Surrogate-model predictions

diamond cubic Si (space group Fd-3m), Mg_Si-Cr_i pair
functional: surrogate HSE06
remark: shallow levels aren't counted
location of ε(+1/0) above the valence band edge: 0.42 eV